ML-r2SCAN+rVV10 with HSE06 band edges gives Mg4Nb2O9 (0001) grown on TiO2 (100) [P42/mnm] a valence-band edge of Mg4Nb2O9 above that of TiO2 of 1.8 eV. ML-r2SCAN+rVV10 with HSE06 band edges predicts that Bi2O2Se (101) grown on Cu2S (100) has a valence-band edge of Bi2O2Se above that of Cu2S of -0.5 eV. ML-r2SCAN+rVV10 with HSE06 band edges predicts that SiC (110) [F-43m] grown on BaSrTi2O6 (110) [perovskite (100)], coincidence cell 2 has a valence-band edge of SiC above that of BaSrTi2O6 of 2.0 eV. ML-r2SCAN+rVV10 with HSE06 band edges predicts that NbBO4 (110) grown on Ba3Nb2O8 (01-12) has a valence-band edge of NbBO4 above that of Ba3Nb2O8 of -0.6 eV. ML-r2SCAN+rVV10 with HSE06 band edges predicts that hexagonal CdS (10-10) grown on Sr2Nb2O7 (010) has a valence-band edge of CdS above that of Sr2Nb2O7 of 1.8 eV. ML-r2SCAN+rVV10 with HSE06 band edges predicts that C2/c ZnSiO3(100) on R-3m RbHoS2(10-14) (remark: 4f levels left out) has a valence-band edge of ZnSiO3 above that of RbHoS2 of -2.2 eV. ML-r2SCAN+rVV10 with HSE06 band edges predicts that I4/mmm Ba2ZrO4(110) on Pnma LaBO3(100) has a valence-band edge of Ba2ZrO4 above that of LaBO3 of 0.9 eV. ML-r2SCAN+rVV10 with HSE06 band edges predicts that SiC (110) [F-43m] grown on TaRuSb (110) has a valence-band edge of SiC above that of TaRuSb of -0.9 eV. ML-r2SCAN+rVV10 with HSE06 band edges predicts that Nb2O5 (001) grown on SrIn2O4 (001) has a valence-band edge of Nb2O5 above that of SrIn2O4 of -0.3 eV. ML-r2SCAN+rVV10 with HSE06 band edges predicts that SrZn2As2 (10-11) grown on SnO2 (101), coincidence cell 3 has a valence-band edge of SrZn2As2 above that of SnO2 of 3.2 eV. ML-r2SCAN+rVV10 with HSE06 band edges gives BaO (100) grown on trigonal La2O3 (0001) a valence-band edge of BaO above that of La2O3 of 1.0 eV. ML-r2SCAN+rVV10 with HSE06 band edges predicts that K2O (110) grown on MoSe2 (0001) has a valence-band edge of K2O above that of MoSe2 of 0.3 eV. ML-r2SCAN+rVV10 with HSE06 band edges predicts that MgI2 (0001) grown on orthorhombic BaTiO3 (100) has a valence-band edge of MgI2 above that of BaTiO3 of 0.5 eV. ML-r2SCAN+rVV10 with HSE06 band edges predicts that FeF2 (110) grown on La2Hf2O7 (110) has a valence-band edge of FeF2 above that of La2Hf2O7 of 1.9 eV. ML-r2SCAN+rVV10 with HSE06 band edges gives Cmce LaOS(201) on P4/nmm SrTiN2(001) a valence-band edge of LaOS above that of SrTiN2 of -0.6 eV. ML-r2SCAN+rVV10 with HSE06 band edges gives CaSnF6 (01-12) grown on MgO2H2 (0001) a valence-band edge of CaSnF6 above that of MgO2H2 of -5.1 eV.